Estimated by a model fitted to DFT

{"formula": "film of fcc lead(110) on cubic indium oxide (110)", "xc": "ML-predicted r2SCAN+rVV10", "remark": "this method failed a lab check: work of separation", "work of separation [J/m²]": 1.27}
{"formula": "film of antifluorite dirhodium phosphide (100) on hexagonal Ta2AlC(0001)", "xc": "ML-predicted r2SCAN+rVV10", "work of separation [J/m²]": 6.28}
{"formula": "film of hexagonal Hf5Ge3(10-11) on monoclinic niobium ditelluride (20-1)", "xc": "ML-predicted r2SCAN+rVV10", "work of separation [J/m²]": 1.81}
{"formula": "film of CsCl-type SmRh(110) on tetragonal niobium arsenide (103)", "xc": "ML-predicted r2SCAN+rVV10", "work of separation [J/m²]": 2.48}
{"formula": "zinc(0001) on a diniobium carbide (0001) substrate", "xc": "ML-predicted r2SCAN+rVV10", "remark": "this method has passed no lab check, and failed one on pairs that react", "work of separation [J/m²]": 3.39}
{"formula": "film of rhombohedral potassium lanthanum sulfide (10-14) on cubic germanium telluride (110)", "xc": "ML-predicted r2SCAN+rVV10", "work of separation [J/m²]": 0.45}
{"formula": "film of C15 YNi2(100) on tetragonal hafnium dihydride (101)", "xc": "ML-predicted r2SCAN+rVV10", "work of separation [J/m²]": 2.63}
{"formula": "film of L12 ScRh3(111) on fcc aluminum(110)", "xc": "ML-predicted r2SCAN+rVV10", "work of separation [J/m²]": 3.77}
{"formula": "film of fcc platinum(110) on B20 PdGa(110)", "xc": "ML-predicted r2SCAN+rVV10", "work of separation [J/m²]": 4.37}
{"formula": "film of orthorhombic silicon disulfide (100) on tetragonal copper gallium sulfide (103)", "xc": "ML-predicted r2SCAN+rVV10", "work of separation [J/m²]": 0.31}
{"formula": "film of hexagonal AuSn(0001) on tetragonal potassium uranate (001)", "xc": "ML-predicted r2SCAN+rVV10", "remark": "this method failed a lab check: work of separation", "work of separation [J/m²]": 0.33}
{"formula": "film of ZrSi2-type hafnium digermanide (010) on orthorhombic Ir2Si(001)", "xc": "ML-predicted r2SCAN+rVV10", "work of separation [J/m²]": 3.57}